Formula, Functional, Remark, Electron barrier [eV]
TiSe2 contact to single-layer SnSe2, ML-r2SCAN+rVV10 with HSE06 band edges, this method failed a lab check, 0.40
Ir (100) contact to single-layer h-BN, ML-r2SCAN+rVV10 with HSE06 band edges, this method failed a lab check, 3.79
Ni (100) contact to single-layer GaSe, ML-r2SCAN+rVV10 with HSE06 band edges, this method failed a lab check, 0.94
Os (10-10) contact to single-layer PdS2, ML-r2SCAN+rVV10 with HSE06 band edges, this method failed a lab check, 1.02
monolayer WS2 on Mg(0001), ML-r2SCAN+rVV10 with HSE06 band edges, this method failed a lab check, 0.45
Y (10-10) contact to single-layer BiOI, ML-r2SCAN+rVV10 with HSE06 band edges, this method failed a lab check, -0.72
ZrTe2 contact to single-layer α-In2Se3 (tetrahedral In down), ML-r2SCAN+rVV10 with HSE06 band edges, this method failed a lab check, 1.02
Ta (100) contact to single-layer BiOCl, ML-r2SCAN+rVV10 with HSE06 band edges, this method failed a lab check, -0.61
HfN (100) contact to single-layer α-In2Se3 (octahedral In down), ML-r2SCAN+rVV10 with HSE06 band edges, this method failed a lab check, -0.43
monolayer ZrS3 on Ti2CCl2, ML-r2SCAN+rVV10 with HSE06 band edges, this method failed a lab check, 0.23
ZrN (100) contact to single-layer antimonene, ML-r2SCAN+rVV10 with HSE06 band edges, this method failed a lab check, 0.52
Pt (100) contact to single-layer PtTe2, ML-r2SCAN+rVV10 with HSE06 band edges, this method failed a lab check, 1.00